Predictions of a model fitted to DFT:

ML-r²SCAN predicts that Li3Ga3Si2Ge (space group P21/c) has a bulk modulus B of 60 GPa.